Surrogate-model predictions

| Crystal | Theory | Remark | Work of separation [J/m²] |
|---|---|---|---|
| Sr (111) coating on zinc blende-type SiC (110) | surrogate r2SCAN+rVV10 | this method failed its lab check | 2 |
| ZrTe3 (001)/Nb3Sn (100) junction | surrogate r2SCAN+rVV10 | - | 2 |
| Au (111) coating on AlF3 (10−10) | surrogate r2SCAN+rVV10 | this method failed a lab check: a work of adhesion's change between two substrates | 0.2 |
| TiAl (101) coating on α-silicon nitride-type Si3N4 (10−10) | surrogate r2SCAN+rVV10 | this method failed its lab check | 3 |